Estimated by a model fitted to DFT

Crystal, Functional, Remark, Ideal work of separation (W_sep) [J m⁻²]
Pb(001) deposited on Ca-ended CaSnO3(010), estimated r2SCAN+rVV10, this method failed a lab check: a work of adhesion's change between two substrates, 0.45